{"compound": "amorphous Ge45Ti25Al24Si6 oxide", "method": "ML-r²SCAN+rVV10", "remark": "a learned potential made the glass", "formation energy [eV/atom]": -2.50}
{"compound": "PtS₂", "space_group": "P3̄m1", "method": "ML-r2SCAN", "electronic permittivity by r2SCAN": 15.4}
{"compound": "SiB4O8", "space_group": "Cc", "method": "ML-r2SCAN", "static permittivity": 5.87}
{"compound": "Cu₂MgPo₆(102) slab", "space_group": "Pnnm", "method": "ML-r²SCAN+rVV10", "work function [eV]": 4.64}
{"compound": "Pr₆TeO₁₂(101̄4) slab", "space_group": "R3̄", "system": "from the bulk band edges", "method": "ML-r2SCAN", "remark": "4f levels left out", "ionization energy [eV]": 5.57}
{"compound": "Sr₅Hf₃O₁₄(110) slab", "space_group": "Cmce", "system": "from the bulk band edges", "method": "ML-r2SCAN", "ionization energy [eV]": 4.75}
{"compound": "Ag3In on amorphous ZrO2", "method": "ML-r2SCAN", "remark": "a learned potential made the glass; this method failed a lab check", "effective work function [eV]": 4.03}
{"compound": "NiPS", "space_group": "P21/c", "system": "(31-1) surface", "method": "ML-r2SCAN", "work function [eV]": 5.22}
{"compound": "C₅H₉BCl₃CrNO₃", "space_group": "Cc", "method": "ML-r²SCAN+rVV10", "hole mass [m_e]": 31.0}
{"compound": "Si₂Co₂O₇", "space_group": "C2/m", "method": "ML-HSE06", "predicted band gap [eV]": 3.21}
{"compound": "ZnSe₁₋ₓTeₓ (x = 0.3125)/ZnSe₁₋ₓTeₓ (x = 0.0625) interface on a (001) ZnSe substrate", "method": "ML-HSE06 + SOC", "remark": "this method failed a lab check", "electron barrier from the first layer into the second [eV]": -0.11}
{"compound": "Ni₃B₇O₁₃H", "space_group": "F4̄3c", "system": "at 300 K", "method": "ML-r²SCAN+U", "isotopically pure lattice thermal conductivity [W/(m K)]": 4.5}